Crystal	Space group	Case	Theory	Remark	Result
Ag3CoO3	P-1	-	ML-r2SCAN+U	-	isochoric specific heat at 298 K 0.35 J/(g K)
CuNb2O6	Cm	-	ML-r2SCANh, of the electrons alone, at long wavelengths	-	birefringence 0.15
NaAs3	C2/m	In on As's site, in the growth that favours it most	ML-r2SCAN with HSE06 band edges	further charges may be stable	formation energy with Fermi level at valence band top (charge -1) 1.8 eV
Ba2Gd2O5	P2_1/c	-	ML-r²SCAN	-	ionic permittivity 20
Sn(SeSiN)F	Pnma	-	ML-r2SCAN+rVV10	-	vibrational free energy (50 K) 58 meV/atom
Sc2FeRh3In3	Amm2	-	ML-r²SCAN	-	hydrostatic bulk modulus 127 GPa
CaAg2S2	P4_12_12	V(S), growth conditions giving the lowest defect formation energy	ML-r2SCAN+rVV10 with HSE06 band edges	further charges may be stable	formation energy with Fermi level at valence band top (charge +2) 0.7 eV
LaBiO2I2	Pmma	at 300 K	ML-r²SCAN	-	lattice thermal conductivity 2.5 W/(m K)